Predictions of a model fitted to DFT for known or invented materials (not first-principles results)

Calculations on R-3m CuCrO2(1-102) on Ia-3 AgSbF6(100) with ML-r2SCAN+rVV10 with HSE06 band edges yield a VBO (film − the substrate) of 2.14 eV.